{"formula": "ZnAlAsTe", "sg": "R3m", "case": "neutral Zn vacancy, Zn-rich", "xc": "ML-r²SCAN", "ΔE_f [eV]": 2.51}
{"formula": "YIr2 on GaSb(001)", "xc": "ML-r2SCAN with HSE06 band edges", "remark": "this method failed a lab check", "barrier height Φ_Bn [eV]": 0.22}
{"formula": "In0.75Al0.25As0.5P0.5–In0.5625Al0.4375As0.6875P0.3125 heterointerface on AlAs0.25Sb0.75(001)", "xc": "ML-HSE06 + spin-orbit coupling", "remark": "this method failed a lab check", "valence-band edge of the first layer above that of the second layer [eV]": -0.01}
{"formula": "rhombohedral CsAcSe2", "sg": "R-3m", "xc": "ML-HSE", "estimated bandgap [eV]": 3.14}